| Compound | Method | Remark | Hole barrier from the first layer into the second [eV] |
|---|---|---|---|
| KTa0.75Sb0.25O3/BaTiO3 heterojunction on SrTiO3(001) | an ML model of a dielectric-dependent hybrid with spin–orbit coupling | this method failed a lab check | -0.85 |
| SrGeO3/CaSnO3 heterojunction on KNbO3(001) | an ML model of a dielectric-dependent hybrid with spin–orbit coupling | this method failed a lab check | 0.91 |
| β-Al1.25In0.25Ga0.5O3/β-Al0.5In0.25Ga1.25O3 heterojunction on β-Ga2O3(010) | an ML model of a dielectric-dependent hybrid with spin–orbit coupling | this method failed a lab check | -0.24 |
| PbTiO3/Ba0.5Pb0.5Hf0.75Sn0.25O3 heterojunction on SrTiO3(001) | an ML model of a dielectric-dependent hybrid with spin–orbit coupling | this method failed a lab check | 0.65 |
| KTaO3/La0.5Y0.5Al0.75Lu0.25O3 on NdGaO3(001) | an ML model of a dielectric-dependent hybrid with spin–orbit coupling | this method failed a lab check | -0.36 |
| β-AlGaO3/β-Al0.5In0.5GaO3 heterojunction on β-Al0.75Ga1.25O3(−201) | an ML model of a dielectric-dependent hybrid with spin–orbit coupling | this method failed a lab check | -0.67 |
| β-AlGaO3/β-In0.25Ga1.75O3 heterojunction on β-Al0.5Ga1.5O3(−201) | an ML model of a dielectric-dependent hybrid with spin–orbit coupling | this method failed a lab check | -0.36 |
| β-Al0.25In0.25Ga1.5O3/β-Al0.75Ga1.25O3 heterojunction on β-Al1.25Ga0.75O3(−201) | an ML model of a dielectric-dependent hybrid with spin–orbit coupling | this method failed a lab check | 0.31 |